ML estimates for possibly hypothetical materials (not calculations).

Calculations on Pnma LaBO3(101) on P21 HfZrO4(001) [ferroelectric hafnia (100)] with ML-r²SCAN+rVV10 (remark: this method failed a lab check) yield a work of separation of 1.37 J/m².